Output of a DFT surrogate for known or invented materials (not first-principles results).

orthorhombic Zr2Ga2O7 [Pmmn] by ML-r2SCAN+rVV10 => shear modulus 76 GPa
monoclinic Hf5N4 [C2/m] by ML-GGA-PBEsol => shear modulus 134 GPa
monoclinic Pt14Al12Sc4Ca15 [Cm] by ML-r2SCAN meta-GGA => shear modulus 29.6 GPa
Ba6Pd2Ga [Fmmm] by ML-r2SCAN+rVV10 => shear modulus 8.5 GPa
orthorhombic FeLuH5 [Cmcm] by ML-r2SCAN meta-GGA => shear modulus 68 GPa
monoclinic Ba12TeMo3O24 [P2_1/c] by ML-r2SCAN meta-GGA => shear modulus 36.4 GPa
monoclinic Cr2PO4Br [P2_1/c] by ML-r2SCAN+U => shear modulus 38.6 GPa
tetragonal Nb3CaC3 [I4mm] by ML-r2SCAN meta-GGA => shear modulus 95 GPa